Every entry in this file is a machine-learned estimate of what the listed functional would return, not a calculated or measured result. Some random noise has been added.

ML-predicted HSE06 puts the pairing energy (isolated neutral defects minus neutral pair, positive if bound) for monolayer MoSe2 with Pt at a site normally held by Mo sitting right next to substitutional Fe on the Mo site at 1.20 eV.
The entry for a single Cr interstitial directly beside Zn at an interstitial site in SiGe, ordered as zinc blende (the real alloy is random) records the ML-predicted HSE06 pair binding energy (neutral charge states, negative if unbound) as 0.61 eV.
If ML-predicted HSE06 is used for the Sc interstitial next to a single Pd atom replacing Ge in rutile GeO2, the resulting binding energy (neutral pair relative to its separate neutral parts, positive if bound) is 3.38 eV.
Here the pair dissociation energy (energy needed to split the neutral pair into isolated neutral defects) for H on a host lattice site and the Co_i defect on neighbouring sites in silicon is given by ML-predicted HSE06 as about 3.3 eV.
ML-predicted r2SCAN | an interstitial Zr atom at the junction of Zn and SiGe(110) (remark: an idealized interface) | minimum segregation energy (interface minus semiconductor interior, at the most favourable site) | about -2.7 eV
The ML-predicted r2SCAN data give the impurity-modified work of separation for WC-ended W2C(110) (ζ-Fe2N structure) coated with Pd(111), with C at a coverage of 2/3 ML at the boundary (remark: not checked against measurements) as 2.27 J/m2.
ML-predicted HSE06 | SiGe, ordered as zinc blende (the real alloy is random) containing the Al_Ge substitutional defect and N at a site normally held by Ge as nearest neighbours | neutral-pair binding energy | 1.52 eV
According to ML-predicted HSE06, the binding energy (separated minus paired, all defects neutral) for the nearest-neighbour configuration of Cu on the B sublattice and one Se atom in place of a host N atom in BN (F-43m) equals about 4.2 eV.
Modelling an interface holding 9.5 atoms/nm² of O between Au(111) and bixbyite-type Sc2O3(110) (remark: not checked against measurements) with ML-predicted r2SCAN, one finds that the work of separation after relaxation is 1.15 J/m².
The pairing energy (isolated neutral defects minus neutral pair, positive if bound) that ML-predicted HSE06 assigns to the Cr_i defect in the first coordination shell of an interstitial Al atom in SiGe, ordered as zinc blende (the real alloy is random) is 1.0 eV.
We consider the nearest-neighbour configuration of substitutional vanadium on the Ge site and Ba on the Ge sublattice in SiGe (F-43m) (remark: all defects neutral), for which the ML-predicted HSE06 defect-defect binding energy is about 1.8 eV.
